ML estimates for known or invented materials (not simulated directly):

Cu alloyed with Sr (T = 400 K) | ML-r2SCAN | free energy of segregation to grain boundaries: -2.00 eV
Mo alloyed with Te (T = 550 K) | ML-r2SCAN | free energy of segregation to grain boundaries: -1.37 eV
Cu alloyed with Sn (T = 700 K) | ML-r2SCAN | free energy of segregation to grain boundaries: -0.61 eV
Ga in Ru at 600 K | ML-r2SCAN | free energy of segregation to grain boundaries: -0.53 eV
Co alloyed with Mg (T = 650 K) | ML-r2SCAN | free energy of segregation to grain boundaries: -0.52 eV
Cu alloyed with In (T = 750 K) | ML-r2SCAN | free energy of segregation to grain boundaries: -0.55 eV
Ni in Ti at 900 K | ML-r2SCAN | free energy of segregation to grain boundaries: -0.63 eV
Ru alloyed with Na (T = 400 K) | ML-r2SCAN | free energy of segregation to grain boundaries: -0.99 eV
Cu alloyed with Bi (T = 400 K) | ML-r2SCAN | free energy of segregation to grain boundaries: -1.05 eV
Cu alloyed with Sn (T = 450 K) | ML-r2SCAN | free energy of segregation to grain boundaries: -0.63 eV
Pt alloyed with O (T = 450 K) | ML-r2SCAN | free energy of segregation to grain boundaries: -0.57 eV
Re in Pt at 450 K | ML-r2SCAN | free energy of segregation to grain boundaries: -0.02 eV
Rh alloyed with Zr (T = 600 K) | ML-r2SCAN | free energy of segregation to grain boundaries: -0.56 eV
Mo alloyed with Cl (T = 700 K) | ML-r2SCAN | free energy of segregation to grain boundaries: -2.23 eV
Ni alloyed with Ir (T = 500 K) | ML-r2SCAN | free energy of segregation to grain boundaries: -0.21 eV
Cu alloyed with Tl (T = 850 K) | ML-r2SCAN | free energy of segregation to grain boundaries: -0.72 eV